Surrogate-model predictions

| formula | space group | system | functional | remark | result |
|---|---|---|---|---|---|
| 4H-SiC | - | nearest-neighbor pair of Mg at a Si site and substitutional B on the Si sublattice | estimated HSE06 | - | binding energy (positive if they attract) (Fermi level at the valence band's top) 0.71 eV |
| sapphire (Al2O3) | - | Na interstitial next to substitutional Ta on the Al site | ML-predicted HSE06 | - | binding energy for all-neutral constituents 1.78 eV |
| tetragonal SnO | - | Mg substituting for Sn immediately neighbouring the Cl_i defect | ML-estimated HSE06 | - | pair binding energy at total charge +1 0.64 eV |
| HfZrO4 | - | Au atom at an interstitial site carrying total charge +1, ordered ferroelectric | ML-predicted r2SCAN | - | migration energy 1.25 eV |
| ZrO2 | P21/c | As substituting O and migrating via a O vacancy with charge +3, monoclinic | surrogate r2SCAN | - | migration barrier 2.52 eV |
| monoclinic HfO2 | - | complex of C in place of one Hf atom and an extra, interstitial Li atom | ML-estimated HSE06 | shallow levels aren't counted | E(+1/-1) − E_VBM 3.88 eV |
| wurtzite GaN | P63mc | complex of a vanadium interstitial defect and F replacing N | ML-predicted HSE06 hybrid DFT | shallow levels aren't counted | (0/+1) CTL below the CBM 0.3 eV |
| CuAu-I ordered InGaAs2 | P-4m2 | Y_Ga-V_Ga complex, an ordered alloy | surrogate HSE06 | - | binding energy (attraction positive) for Y_Ga(0) + v_Ga(-2) → Y_Ga–v_Ga(-2) 0.28 eV |
| beta-Ga2O3 | - | Ti on Ga's site next to interstitial H | ML-predicted HSE06 | shallow levels aren't counted | +2/+1 level, VBM-referenced 3.12 eV |
| α-quartz SiO2 | P3221 | complex of Fe on the Si site and the O vacancy | ML-predicted HSE06 | shallow levels aren't counted | energy of the +1/0 transition below the conduction band bottom 3.89 eV |
| zinc-blende InP | - | C at an interstitial site immediately neighbouring the Al_In substitutional defect | ML-HSE06 | - | defect-pair binding energy for Al_In(0) + C_i(0) → Al_In–C_i(0) 0.49 eV |
| bixbyite In2O3 | Ia-3 | S substituting for O directly beside the Na interstitial | estimated HSE06 | - | stabilization energy of the pair in S_O(+4) + Na_i(+1) → S_O–Na_i(+5) -1.11 eV |
| A-La2O3 | - | nearest-neighbour configuration of a single Mg atom replacing La and C at an interstitial site | ML-predicted HSE06 | shallow levels aren't counted | transition level above valence band (+1/-1) 3.33 eV |
| elemental silicon | - | Na interstitial paired with the vanadium interstitial | ML-DFT-HSE06 | - | binding energy (positive if they attract) (Fermi level at the valence band's top) -0.5 eV |
| zinc-blende GaAs | - | nearest-neighbour configuration of Be substituting for Ga and interstitial C | surrogate HSE06 | - | binding energy of the neutral pair 1.22 eV |
| rutile TiO2 | - | Ag on Ti's site next to interstitial Co | surrogate HSE06 | shallow levels aren't counted | -1/-2 ionization level above the VBM 2.53 eV |